A Va_Bi⁰ center in BiSb7Se12 (space group C2/m) (μ_Bi at the Bi-rich limit) was studied in ML-r²SCAN+rVV10, where its formation energy equals 1.72 eV. A Va_S⁰ center in yttrium monosulphide (space group P63mc) (μ_S at the S-rich limit) was studied in ML-r²SCAN+D4, where its formation energy equals 4.98 eV.